Estimated by a model fitted to DFT

{"compound": "ZnGa2Se4(001) on LiF(100)", "method": "estimated r2SCAN+rVV10", "work per unit area to separate the interface into two free surfaces [J/m^2]": 0.39}
{"compound": "WB(001) on Mg(10-11)", "method": "estimated r2SCAN+rVV10", "work per unit area to separate the interface into two free surfaces [J/m^2]": 2.54}